Estimated by a model fitted to DFT

- Ti3AlC2 (0001)/MoB (001): ML-r2SCAN+rVV10 ideal work of separation 5.2 J/m^2
- GaSb (100)/BaHCl (001): ML-r2SCAN+rVV10 ideal work of separation 0.4 J/m^2